Values estimated by a neural network for real and hypothetical materials (not simulated directly)

Calculations on La2 Ni2 O10 Sc2 Ti1 (space group Pmmn) with ML-r²SCAN+U (remark: without LO-TO splitting) yield a top zone-centre optical mode of 752 cm^-1. Calculations on B12 Be1 H12 (space group P-1) with ML-r2SCAN (remark: without LO-TO splitting) yield a top zone-centre optical mode of 2866 cm^-1. With ML-r2SCAN, we obtain for Mn1 O4 Zr1 (space group P2/c) (remark: without LO-TO splitting) a top zone-centre optical mode of 769 cm^-1. Calculations on gallium phosphate (space group I-4) with ML-r²SCAN+rVV10 (remark: without LO-TO splitting) yield a top zone-centre optical mode of 1143 cm^-1. Calculations on Ir2 P2 Sr1 (space group P4/m) with ML-r2SCAN (remark: without LO-TO splitting) yield a top zone-centre optical mode of 467 cm^-1. Calculations on Co2 Ge1 Hf1 (space group Fm-3m) with ML-r2SCAN (remark: without LO-TO splitting) yield a top zone-centre optical mode of 216 cm^-1. Calculations on Bi1 Na2 Pt2 Te3 Zr1 (space group P21) with ML-r2SCAN (remark: without LO-TO splitting) yield a top zone-centre optical mode of 207 cm^-1. Calculations on Cu12 La2 Nb1 O41 P9 (space group P21/c) with ML-r2SCAN (remark: without LO-TO splitting) yield a top zone-centre optical mode of 1153 cm^-1. Calculations on B6 Ca6 Mn1 O18 Sc1 (space group P-1) with ML-r²SCAN+U (remark: without LO-TO splitting) yield a top zone-centre optical mode of 1373 cm^-1. With ML-r2SCAN, we obtain for Ca5 Hf4 O13 (space group Pnma) (remark: without LO-TO splitting) a top zone-centre optical mode of 799 cm^-1. With ML-r²SCAN+rVV10, we obtain for Ca9 S7 Te6 W1 (space group P63/mmc) (remark: without LO-TO splitting) a top zone-centre optical mode of 356 cm^-1. Calculations on Ca2ScSbO6 (space group P21/c) with ML-HSE06 (remark: without LO-TO splitting) yield a top zone-centre optical mode of 763 cm^-1. With ML-r²SCAN+U, we obtain for O8 Ra1 Sb1 V2 (space group P2/m) (remark: without LO-TO splitting) a top zone-centre optical mode of 926 cm^-1. Calculations on MgZnSeS (space group P3m1) with ML-r2SCAN (remark: without LO-TO splitting) yield a top zone-centre optical mode of 341 cm^-1. With ML-r²SCAN+U, we obtain for magnesium dititanate (space group Cmcm) (remark: without LO-TO splitting) a top zone-centre optical mode of 818 cm^-1. With ML-r²SCAN+U, we obtain for Fe3 H6 Li1 O14 S2 (space group C2) (remark: without LO-TO splitting) a top zone-centre optical mode of 3733 cm^-1. With ML-r2SCAN, we obtain for SnHg2H4C3N8 (space group Pnnm) (remark: without LO-TO splitting) a top zone-centre optical mode of 3369 cm^-1. Calculations on Fe1 Mg1 O8 P2 Sr1 (space group P-1) with ML-r²SCAN+U (remark: without LO-TO splitting) yield a top zone-centre optical mode of 1137 cm^-1. With ML-r2SCAN, we obtain for Y6MgBeAl2S14 (space group Imma) (remark: without LO-TO splitting) a top zone-centre optical mode of 489 cm^-1. Calculations on NaUN2 (space group I41/amd) with ML-r2SCAN (remark: without LO-TO splitting) yield a top zone-centre optical mode of 508 cm^-1. With ML-HSE06, we obtain for Ba3 Mo2 O9 (space group R32) (remark: without LO-TO splitting) a top zone-centre optical mode of 879 cm^-1. Calculations on Al3 Cl1 O4 (space group Cmcm) with ML-r2SCAN (remark: without LO-TO splitting) yield a top zone-centre optical mode of 918 cm^-1. Calculations on B4AsP3 (space group Pmn21) with ML-r2SCAN (remark: without LO-TO splitting) yield a top zone-centre optical mode of 814 cm^-1. With ML-r²SCAN+rVV10, we obtain for Rb2NiAs2 (space group Cmcm) (remark: without LO-TO splitting) a top zone-centre optical mode of 317 cm^-1.